Within ML-HSEsol, AgAlMgTe3 [C222_1] is found to have a ΔHf of -0.6 eV/atom.

Within ML-HSE06, ordered InAs0.2P0.8 [I-4] is found to have a ΔHf of -0.3 eV/atom.

Sc8Ti3Ag5Al12 [P6mm] was studied in ML-r2SCAN, where its ΔHf equals -0.4 eV/atom.

Within ML-r2SCAN, CaLa4NiO6 [Fd-3m] is found to have a ΔHf of -3.0 eV/atom.

Within ML-r2SCAN, PaGe [Fm-3m] is found to have a ΔHf of -0.6 eV/atom.

HfO6Pb2 [P4_2/mnm] was studied in ML-HSE06+D3, where its ΔHf equals -1.8 eV/atom.

Within ML-r2SCAN, CaO6P2 [P-1] is found to have a ΔHf of -2.7 eV/atom.

Within ML-r²SCAN+U, LaMoO8W2 [Pmc2_1] is found to have a ΔHf of -2.5 eV/atom.

Nb2PtTi5 [I4/mmm] was studied in ML-r2SCAN, where its ΔHf equals -0.3 eV/atom.

Within ML-r2SCAN, Hf21Sc3TaZr7 [Cm] is found to have a ΔHf of 0.0 eV/atom.

Within ML-r2SCAN, Ge3La2Li2 [Cmcm] is found to have a ΔHf of -0.8 eV/atom.

Sr3Ga2Si13As13 [Pnnm] was studied in ML-r²SCAN+rVV10, where its ΔHf equals -0.4 eV/atom.

Within ML-r²SCAN+rVV10, Br3Mg14Rh12 [I4/m] is found to have a ΔHf of -0.5 eV/atom.

AlPSeZn [C2/m] was studied in ML-r2SCAN, where its ΔHf equals -0.7 eV/atom.

Ir2MnNb [I4/mmm] was studied in ML-r2SCAN, where its ΔHf equals -0.5 eV/atom.

Within ML-r2SCAN, Ru2NiSGa4 [R-3m] is found to have a ΔHf of -0.3 eV/atom.

Within ML-rev-vdW-DF2, Ge2O6PaTl [P2_1] is found to have a ΔHf of -2.1 eV/atom.

Within ML-r2SCAN, N12Si8Th [P6_3mc] is found to have a ΔHf of -1.3 eV/atom.

Within ML-r2SCAN, Al2Cu5Si [Pbam] is found to have a ΔHf of -0.1 eV/atom.

F6NiSn2 [P2_1/c] was studied in ML-r2SCAN, where its ΔHf equals -2.3 eV/atom.

Within ML-rev-vdW-DF2, CaGe2 [P-3] is found to have a ΔHf of -0.5 eV/atom.

C30H40N2O2S4 [P-1] was studied in ML-r²SCAN+rVV10, where its ΔHf equals -0.1 eV/atom.

Within ML-r2SCAN, CoIr3Rh4Zr4 [P6_3/mmc] is found to have a ΔHf of -0.8 eV/atom.

LaPd2As [Pnma] was studied in ML-r2SCAN, where its ΔHf equals -1.0 eV/atom.